At the ML-r2SCAN+U and HSE06 level, BaV₆O₁₁ in Cmcm, orthorhombic shows a high-frequency dielectric constant of 6.71.